Surrogate-model predictions

## film of body-centered cubic Ta (100) on rutile-type IrO2 (110)
estimated r2SCAN+rVV10 results
work of separation: 5.5 J/m²

## film of trigonal TiSe2 (0001) on rhombohedral TlBiS2 (0001)
estimated r2SCAN+rVV10 results
remark: this method failed a lab check: work of separation
work of separation: 0.27 J/m²

## Pm-3m VTc(110) on Cmc21 WP2(010)
estimated r2SCAN+rVV10 results
work of separation: 3.22 J/m²

## film of hexagonal close-packed Lu (0001) on α-Ga (111)
estimated r2SCAN+rVV10 results
work of separation: 2.93 J/m²

## film of orthorhombic SrSn (001) on cubic ZrN (100)
estimated r2SCAN+rVV10 results
work of separation: 1.14 J/m²

## film of CaFe2O4-type SrY2O4 (001) on trigonal La2O2S (0001)
estimated r2SCAN+rVV10 results
work of separation: 1.18 J/m²

## Pt (001)/Sc-ended ScB2 (11−21) (aluminium diboride type) stack
estimated r2SCAN+rVV10 results
remark: this method has passed no lab check, and failed one on pairs that react
work of separation: 4.5 J/m²

## film of hexagonal Hf (0001) on cubic HfN (100)
estimated r2SCAN+rVV10 results
work of separation: 2.94 J/m²

## film of D019 Ti3Al (0001) on orthorhombic FeP2 (001)
estimated r2SCAN+rVV10 results
remark: this method failed a lab check: work of separation
work of separation: 4.63 J/m²

## film of cubic CoSi2 (111) on monoclinic Co2Al9 (101)
estimated r2SCAN+rVV10 results
work of separation: 3.3 J/m²

## film of A15 Cr3Si (110) on monoclinic BiO2 (100)
estimated r2SCAN+rVV10 results
remark: this method failed a lab check: work of separation
work of separation: 3.65 J/m²

## film of trigonal Si3N4 (10-10) on orthorhombic GdScO3 (100)
estimated r2SCAN+rVV10 results
work of separation: 3.26 J/m²

## film of cubic MgPd (110) on tetragonal Zr3Si (100)
estimated r2SCAN+rVV10 results
work of separation: 2.64 J/m²

## film of rhombohedral Tl2O (0001) on tetragonal CdAs2 (100)
estimated r2SCAN+rVV10 results
work of separation: 0.51 J/m²

## film of B2 TmTl (100) on orthorhombic PtGe2 (010)
estimated r2SCAN+rVV10 results
work of separation: 3.04 J/m²

## P63/mmc V2AlC(0001) on P4/mbm Nb3Si2(111)
estimated r2SCAN+rVV10 results
work of separation: 4.71 J/m²